Learned estimates of DFT results.

When LiOs4Ta3 (P4/mmm) is calculated with ML-r2SCAN, the solar absorptivity of the opaque material is 44.7 %.
When GaIn3Zn (P21/m) is calculated with ML-r2SCAN, the solar absorptivity of the opaque material is 12.1 %.
When AuCu2Sc (Pmmn) is calculated with ML-r2SCAN, the solar absorptivity of the opaque material is 41.9 %.
We ran ML-r2SCAN on Co6P4Ti (P-6m2) and found that its solar absorptivity of the opaque material is 47.8 %.
We ran ML-r2SCAN on Au6Hg6Mg15Zr10 (C2/c) and found that its solar absorptivity of the opaque material is 40.5 %.
When La2ScAg3Ga4 (P-4m2) is calculated with ML-r2SCAN, the solar absorptivity of the opaque material is 40.2 %.
When Ag2AlMg4 (R-3m) is calculated with ML-r2SCAN, the solar absorptivity of the opaque material is 21.6 %.
We ran ML-r2SCAN on La4Ag2Zn (I4/mmm) and found that its solar absorptivity of the opaque material is 39.7 %.
We ran ML-r2SCAN on AgIn2LaMg4 (R-3m) and found that its solar absorptivity of the opaque material is 33.9 %.
We ran ML-r2SCAN on Ba5Rh3 (P4/mmm) and found that its solar absorptivity of the opaque material is 50.5 %.
When AsPd2PtSr (P4/nmm) is calculated with ML-r2SCAN, the solar absorptivity of the opaque material is 45.8 %.
We ran ML-r2SCAN on Ba4SiAu3 (Pmm2) and found that its solar absorptivity of the opaque material is 52.9 %.
We ran ML-r2SCAN on BiIr3 (Pmmn) and found that its solar absorptivity of the opaque material is 36.8 %.
When BaHfSb2 (R-3m) is calculated with ML-r2SCAN+rVV10, the solar absorptivity of the opaque material is 58.3 %.
We ran ML-r2SCAN on CuAg3Fe4 (I4/mmm) and found that its solar absorptivity of the opaque material is 31.7 %.
We ran ML-r2SCAN on Al2Ga9In3 (Immm) and found that its solar absorptivity of the opaque material is 13.4 %.
When MgN9Y12Zn2 (P4mm) is calculated with ML-r2SCAN, the solar absorptivity of the opaque material is 57.8 %.
We ran ML-r2SCAN on MgPd4Ir (C2/m) and found that its solar absorptivity of the opaque material is 29.0 %.
We ran ML-r2SCAN on AuGeMg4 (P4/mmm) and found that its solar absorptivity of the opaque material is 40.4 %.
We ran ML-r2SCAN on YPtAg2 (I4/mmm) and found that its solar absorptivity of the opaque material is 48.2 %.
When Fe2Tc3 (P63/mmc) is calculated with ML-r2SCAN, the solar absorptivity of the opaque material is 30.8 %.
When Ba2Hf8Mg12AlGa2 (P4/nmm) is calculated with ML-r2SCAN, the solar absorptivity of the opaque material is 37.1 %.
When ordered YPt2Ge1.5Si0.5 (P-4m2) is calculated with ML-r2SCAN, the solar absorptivity of the opaque material is 43.4 %.
We ran ML-r2SCAN on HfPd3Ga2 (P6/mmm) and found that its solar absorptivity of the opaque material is 40.3 %.
We ran ML-r2SCAN on Cu3Ni2Pd6 (P-1) and found that its solar absorptivity of the opaque material is 30.6 %.
We ran ML-r2SCAN on La2Rh5Si (Pbam) and found that its solar absorptivity of the opaque material is 45.4 %.
We ran ML-r2SCAN on Mg2NdPd9 (P4/mmm) and found that its solar absorptivity of the opaque material is 41.4 %.
We ran ML-r2SCAN on Bi6Pd3Rh (R3) and found that its solar absorptivity of the opaque material is 32.8 %.
When La2CuZn4Co3 (P-4m2) is calculated with ML-r2SCAN, the solar absorptivity of the opaque material is 37.8 %.
When ScZrAu6 (P-4m2) is calculated with ML-r2SCAN, the solar absorptivity of the opaque material is 44.7 %.
We ran ML-r2SCAN on GdSb2Ti2Zr (I4mm) and found that its solar absorptivity of the opaque material is 50.2 %.
When Hf3GaRh2 (Cmmm) is calculated with ML-r2SCAN, the solar absorptivity of the opaque material is 42.5 %.